amorphous aluminum silicon oxynitride (Si/(Al+Si) = 0.31, N/(N+O) = 0.5) by ML-r²SCAN+rVV10 (remark: a learned potential made the glass) -> ΔE$_{form}$ -2.1 eV atom⁻¹
a-Ti–Se (20 at.% Ti and 80 at.% Se) by ML-r²SCAN with HSE06's shift (remark: a learned potential made the glass; this method failed a lab check) -> predicted E$_{Tauc}$ 1.4 eV
CaAl11 (I41/amd), (100) surface by ML-r²SCAN -> surface formation energy 0.8 J/m²
rhombohedral BaSiO$_{3}$(11$\bar{2}$0) surface (R3m), from the bulk band edges by ML-HSE06 -> ionization potential 6.9 eV
rhombohedral La$_{2}$CoSi(11$\bar{2}$3) surface (R3m) by ML-r²SCAN -> work function φ 2.9 eV
2L-Nb$_{2}$CSe$_{2}$ by ML-r²SCAN+rVV10 (remark: this method failed a lab check) -> work of separation 0.39 J/m²
orthorhombic Ca$_{3}$Co$_{3}$Ge(100) surface (Cmcm) by ML-r²SCAN -> surface formation energy 0.9 J/m²
antifluorite K$_{2}$S(111) on an orthorhombic Sr$_{3}$Sn$_{2}$O$_{7}$(100) substrate by ML-r²SCAN+rVV10 (remark: this method failed a lab check) -> work of separation 0.5 J/m²
monoclinic Fe$_{2}$Mg$_{5}$Al (Cm) by ML-r²SCAN -> ħω_p 3.3 eV
In7AlP8 (F-43m), Sn on In's site by ML-r²SCAN with HSE06 band edges (remark: further charges may be stable) -> (0/+) thermodynamic transition level above the valence band edge 1.7 eV
film of VSi$_{2}$ on β-Ga$_{2}$O$_{3}$(100) by ML-r²SCAN with HSE06 band edges (remark: this method failed a lab check) -> Φ$_{Bn}$ 0.3 eV
Zn(10$\bar{1}$0)/WSe$_{2}$ monolayer junction by ML-r²SCAN+rVV10 -> unrelaxed W$_{sep}$ 0.4 J/m²
cubic FeNi$_{3}$(100) on a cubic MgSe(100) substrate by ML-r²SCAN+rVV10 (remark: this method failed a lab check) -> work of separation 1.6 J/m²
hexagonal Sc$_{15}$Al$_{2}$Fe$_{4}$Si$_{11}$ (P6$_{3}$/mcm), Sc vacancy (V$_\text{Sc}$) diffusion, path: the easiest by ML-r²SCAN on a learned potential's paths -> diffusion energy barrier 1.2 eV
a-Al$_{0.45}$Hf$_{0.44}$Si$_{0.11}$O$_{1.775}$ by ML-r²SCAN+rVV10 (remark: a learned potential made the glass) -> Young's modulus 142 GPa
amorphous Si46Al44Sc10 oxynitride with 9% N by an ML model of a learned potential -> volumetric mass density 2.7 g cm⁻³
triclinic NbFe$_{2}$C$_{2}$ (P$\bar{1}$) by ML-r²SCAN -> direction-averaged coefficient of linear thermal expansion (CLTE) at 300 K 7 10⁻⁶/K
Bi8TcSi7O28 (Cm) by ML-r²SCAN0 -> predicted band gap 3.9 eV
orthorhombic CsLi$_{2}$BS$_{3}$ (Pnma) by ML-r²SCAN -> K$_{0}$ 22 GPa
amorphous hafnium zirconium oxynitride (Zr/(Hf+Zr) = 0.36, N/(N+O) = 0.1) by ML-r²SCAN with HSE06's shift (remark: a learned potential made the glass; this method failed a lab check) -> predicted E$_{Tauc}$ 4.1 eV
I41md TaAs(001) on F-43m ZnSe(100) by ML-r²SCAN+rVV10 (remark: this method failed a lab check) -> work of separation 2.6 J/m²
amorphous Bi39Ti32Hf29 oxide by ML-r²SCAN+rVV10 (remark: a learned potential made the glass) -> ΔE$_{form}$ -2.8 eV atom⁻¹
monoclinic La$_{3}$Mg$_{13}$Zn$_{2}$Sn$_{6}$ (C2/m) by ML-r²SCAN -> ħω_p 2.3 eV
film of Ta$_{2}$C on ZnS(001) by ML-r²SCAN -> interfacial energy γ 0.7 J/m²